According to ML-r2SCAN with HSE06 band edges, substitutional Al on the Ge site in AgGaGeS4 (silver gallium germanium sulfide) (I-4, No. 82) (remark: further charges may be stable) has a donor level (1+/0) above E_v of 0.22 eV.

According to ML-r2SCAN with HSE06 band edges, a vacancy on the F sublattice in LiSbF6 (lithium antimony hexafluoride) (R-3, No. 148) (remark: further charges may be stable) has a donor level (1+/0) above E_v of 4.90 eV.

At the ML-r2SCAN with HSE06 band edges level, the O self-interstitial in C15H13BrO3S (P21, No. 4) (remark: further charges may be stable) shows a donor level (1+/0) above E_v of 0.34 eV.

According to ML-DD-RSH-CAM, an In-on-Li antisite defect in LiInS2 (lithium indium disulfide) (P-4m2, No. 115) (remark: further charges may be stable) has a donor level (1+/0) above E_v of 3.16 eV.

At the ML-HSE06 hybrid DFT level, La on Ba's site in Ba2OTe (P4/nmm) (remark: further charges may be stable) shows a donor level (1+/0) above E_v of 2.64 eV.

At the ML-HSE06 hybrid DFT level, a H interstitial in Sr2CaBN3 (P4/mmm, No. 123) (remark: further charges may be stable) shows a donor level (1+/0) above E_v of 1.59 eV.

At the ML-r2SCAN with HSE06 band edges level, substitutional Cl on the O site in YBiO3 (Pnma, No. 62) (remark: further charges may be stable) shows a donor level (1+/0) above E_v of 2.83 eV.

According to ML-r2SCAN with HSE06 band edges, a H interstitial in titanite (calcium titanosilicate) (C2/c, No. 15) (remark: further charges may be stable) has a donor level (1+/0) above E_v of 3.99 eV.

According to ML-HSE06 hybrid DFT, O on N's site in Al7Zn8GaN8O8 (C2) (remark: further charges may be stable) has a donor level (1+/0) above E_v of 3.47 eV.

At the ML-r2SCAN+rVV10 with HSE06 band edges level, Y on Ba's site in Ba2SeS (R-3m) (remark: further charges may be stable) shows a donor level (1+/0) above E_v of 2.87 eV.

At the ML-r2SCAN+rVV10 with HSE06 band edges level, substitutional I on the S site in MoSeS (molybdenum sulfoselenide) (Pnma, No. 62) (remark: further charges may be stable) shows a donor level (1+/0) above E_v of 1.09 eV.

At the ML-r2SCAN with HSE06 band edges level, substitutional Sn on the In site in In2AlN3 (Cmc21, No. 36) (remark: further charges may be stable) shows a donor level (1+/0) above E_v of 2.04 eV.